Estimates for ideal, clean interfaces

| Crystal | Method | Remark | Work of separation W_sep [J m⁻²] |
|---|---|---|---|
| P6222 NbSi2(10-10) on P6/mmm YCo5(10-10) | ML-predicted r2SCAN+rVV10 | - | 4.79 |
| cubic FeNi3(111) grown on rhombohedral B(10-11) | ML-predicted r2SCAN+rVV10 | this method failed a lab check: work of separation | 4.43 |
| monoclinic Ni3Sn4(100) grown on cubic LaS(100) | ML-predicted r2SCAN+rVV10 | - | 2.02 |
| orthorhombic YSi(010) grown on tetragonal TaO2(100) | ML-predicted r2SCAN+rVV10 | - | 1.55 |
| R-3m Pt2Te3(0001) on I4/mcm TiSb2(101) | ML-predicted r2SCAN+rVV10 | - | 0.68 |
| orthorhombic ZrGe2(010) grown on rhombohedral BaSnF6(10-10) | ML-predicted r2SCAN+rVV10 | this method failed a lab check: work of separation | 1.92 |
| tetragonal KAgO(101) grown on rhombohedral Ga2O3(01-12) | ML-predicted r2SCAN+rVV10 | - | 1.07 |
| Fm-3m TaC(100) on Pm-3m CsBr(110) | ML-predicted r2SCAN+rVV10 | this method failed a lab check: work of separation | 0.48 |
| bcc Cr(100) grown on cubic KCl(100) | ML-predicted r2SCAN+rVV10 | this method failed a lab check: work of separation | 0.33 |
| Fm-3m BaS(100) on Pnma CaMnO3(010) | ML-predicted r2SCAN+rVV10 | - | 1.27 |
| fcc Pb(111) grown on rhombohedral CdCl2(0001) | ML-predicted r2SCAN+rVV10 | this method failed a lab check: work of separation | 0.22 |
| cubic Ca(100) grown on cubic YP(100) | ML-predicted r2SCAN+rVV10 | - | 1.28 |
| Heusler Co2MnSn(100) grown on hexagonal LiPd(10-10) | ML-predicted r2SCAN+rVV10 | - | 3.59 |
| rutile RuO2(100) grown on cubic LuS(100) | ML-predicted r2SCAN+rVV10 | - | 3.54 |
| hexagonal Sr(0001) grown on cubic K2O(111) | ML-predicted r2SCAN+rVV10 | this method failed a lab check: work of separation | 0.53 |
| P63/mmc Be(0001) on Fm-3m Ir(100) | ML-predicted r2SCAN+rVV10 | - | 5.52 |
| tetragonal Ti4O5(101) grown on orthorhombic Ru5Si3(100) | ML-predicted r2SCAN+rVV10 | - | 4.56 |
| cubic SrTl(110) grown on orthorhombic Ag3Sn(100) | ML-predicted r2SCAN+rVV10 | - | 1.49 |
| Fm-3m Th(100) on P2/c ScTaO4(110) | ML-predicted r2SCAN+rVV10 | this method failed a lab check: work of separation | 1.36 |
| tetragonal TiSb2(101) grown on tetragonal WB(112) | ML-predicted r2SCAN+rVV10 | - | 2.45 |
| cubic V3Si(100) grown on cubic BP(100) | ML-predicted r2SCAN+rVV10 | this method failed a lab check: work of separation | 4.75 |
| P42/mnm MoO2(100) on Fm-3m Rb2S(111) | ML-predicted r2SCAN+rVV10 | this method failed a lab check: work of separation | 0.5 |
| monoclinic CuAl(10-1) grown on rhombohedral BiAlO3(11-20) | ML-predicted r2SCAN+rVV10 | this method failed a lab check: work of separation | 2.07 |
| cubic HfRu(100) grown on cubic BaSnO3(100) | ML-predicted r2SCAN+rVV10 | this method failed a lab check: work of separation | 3.85 |